Compound, Symmetry, Case, Functional, Remark, Result
GaAs0.6875P0.3125/InP on Ge0.90625Sn0.09375(110), -, -, ML-HSE06+SOC, this method failed a lab check, conduction-band edge of InP above that of GaAs0.6875P0.3125 -0.03 eV
MgNiP3, P21/c, V_P center, ML-hybrid DFT (HSE06), further charges may be stable, charge-state transition level (+1/0) referenced to the VBM 0.64 eV
ScRhTe3(10-3) surface, P21/m, -, ML-r2SCAN+rVV10, -, surface energy 0.48 J/m^2
Fm-3m Th(111) on I-42d CuInTe2(110), -, -, ML-r2SCAN+rVV10 with HSE06 band edges, this method failed a lab check, electron injection barrier 0.15 eV
fcc Ag, -, dilute Si solute, ML-DFT (r2SCAN), -, ΔH_sol (elemental solute reference) 0.88 eV
K2BaV4O12, P4/nbm, -, ML-DFT (r2SCAN), without LO-TO splitting, ω_max(Γ) 997 cm-1
glassy Si0.53Hf0.3La0.17O1.915, -, -, ML-r2SCAN+rVV10, a learned potential made the glass, Young's modulus (Y) 83 GPa
ordered RbMgTe0.25S0.75, P-31m, absolute temperature 300 K, ML-r2SCAN+rVV10, -, lattice contribution to thermal conductivity in the isotopically pure limit 1.79 W m⁻¹ K⁻¹